Estimates from a network trained on simulations for possibly hypothetical materials:

Sr2AcBr2F5 (space group C2/m) by ML-r2SCAN → cohesive energy 5.24 eV atom⁻¹
Zr₂Ti₃Al (space group P-62c) by ML-r2SCAN → product of resistivity and mean free path 23.4 ×10⁻¹⁶ Ω m²